Estimates for ideal, clean interfaces

Compound; Functional; Remark; Interface separation energy [J m-2]
AlPO₄(101̄2) (berlinite type)–Au(001) interface; estimated r2SCAN+rVV10; this method failed a lab check: a work of adhesion's change between two substrates; 0.39